ML-DFT-r2SCAN predicts that Na$_{5}$SnAs$_{3}$ (P2$_{1}$/c) has an electronic contribution to the dielectric constant from r2SCAN of 8.0. ML-HSE06 + SOC predicts that the Hg$_{0.375}$Zn$_{0.625}$S$_{0.3125}$Se$_{0.6875}$/In$_{0.6875}$Al$_{0.3125}$As interface, (110) orientation, at the in-plane lattice constant of InP (remark: this method failed a lab check) has a valence-band offset (first layer minus the second layer) of -0.6 eV. an ML model of a dielectric-dependent hybrid + SOC predicts that the SrHfO$_{3}$/Ba$_{0.5}$Ca$_{0.5}$Sn$_{0.75}$Ti$_{0.25}$O$_{3}$ interface, (001) orientation, at the in-plane lattice constant of SrTiO$_{3}$ (remark: this method failed a lab check) has a valence-band offset (first layer minus the second layer) of 0.2 eV. ML-r²SCAN with HSE06 band edges gives a missing tin atom ($\mathrm{v_{Sn}}$) in ZrSnO$_{4}$ (Cm) (remark: further charges may be stable) a (0/-1) acceptor level above the valence band of 1.6 eV. ML-DFT-r2SCAN predicts that the a-Al$_{2}$O$_{3}$–Rh$_{3}$Ir interface (remark: a learned potential made the glass) has a rigid work of separation of 1.4 J m-2. ML-DFT-r2SCAN gives a (132)-oriented surface of Ti$_{3}$MoAl$_{2}$ (Cmmm) a work function φ of 4.5 eV. ML-r²SCAN with HSE06 band edges gives a film of Ti$_{3}$AlC$_{2}$ on β-Ga$_{2}$O$_{3}$ ($\bar{2}$01) (remark: this method failed a lab check) a barrier height Φ$_{Bn}$ of -0.4 eV. ML-r²SCAN+U and HSE06 predicts that CsCuO(O$_{2}$) (P2$_{1}$/c) has a high-frequency dielectric constant of 3.1.